Properties predicted by machine learning for materials that may not exist (not first-principles results):

intermetallic Hf$_{2}$ZnAu [#99] by ML-DFT (r2SCAN) → stiffness coefficient c$_{33}$ 169 GPa